Learned estimates of DFT results for known or invented materials

Q: What does ML-r2SCAN+rVV10 with HSE06 band edges give for the CaO(001)–Au(001) interface?
A: The electron barrier is 3.43 eV.

Task: estimate the ML-r2SCAN+rVV10 with HSE06 band edges result for the MgTiO<sub>3</sub>(10−14)–Pb(111) interface.
Answer: electron barrier 0.94 eV

Task: estimate the ML-r2SCAN+rVV10 with HSE06 band edges result for Ta(110) on TeO2(101) (paratellurite structure).
Answer: electron barrier 1.67 eV

Task: estimate the ML-r2SCAN+rVV10 with HSE06 band edges result for the SrMoO<sub>4</sub>(001)–Au(111) interface.
Answer: electron barrier 1.69 eV

Q: What does ML-r2SCAN+rVV10 with HSE06 band edges give for W(110) on La2O3(0001) (A-type sesquioxide structure)?
A: The electron barrier is 1.45 eV.

Q: What does ML-r2SCAN+rVV10 with HSE06 band edges give for the LaAlO<sub>3</sub>(10−10)–Bi(0001) interface?
A: The electron barrier is 2.05 eV.

Q: What does ML-r2SCAN+rVV10 with HSE06 band edges give for the GaPO<sub>4</sub>(01−12)–Zr(0001) interface?
A: The electron barrier is 2.02 eV.

Task: estimate the ML-r2SCAN+rVV10 with HSE06 band edges result for Cu(001) on ThO2(110) (fluorite structure).
Answer: electron barrier 3.01 eV

Task: estimate the ML-r2SCAN+rVV10 with HSE06 band edges result for the LaInO<sub>3</sub>(001)–Rh(111) interface.
Answer: electron barrier 1.85 eV

Task: estimate the ML-r2SCAN+rVV10 with HSE06 band edges result for Rh(111) on C(001) (diamond structure).
Answer: electron barrier 4.51 eV

Task: estimate the ML-r2SCAN+rVV10 with HSE06 band edges result for the rutile-structured GeO<sub>2</sub>(101)–W(110) interface.
Answer: electron barrier 0.50 eV

Q: What does ML-r2SCAN+rVV10 with HSE06 band edges give for the ZnGa<sub>2</sub>O<sub>4</sub>(001)–Na(110) interface?
A: The electron barrier is 0.10 eV.

Q: What does ML-r2SCAN+rVV10 with HSE06 band edges give for the SrO(110)–CuAu(101) interface?
A: The electron barrier is 2.11 eV.

Q: What does ML-r2SCAN+rVV10 with HSE06 band edges give for the YTaO<sub>4</sub>(−111)–Na(110) interface?
A: The electron barrier is 0.67 eV.

Task: estimate the ML-r2SCAN+rVV10 with HSE06 band edges result for the Sr-terminated SrZrO<sub>3</sub>(101)–Co(0001) interface.
Answer: electron barrier 1.70 eV

Q: What does ML-r2SCAN+rVV10 with HSE06 band edges give for the BaSO<sub>4</sub>(001)–Ga(010) interface?
A: The electron barrier is 4.17 eV.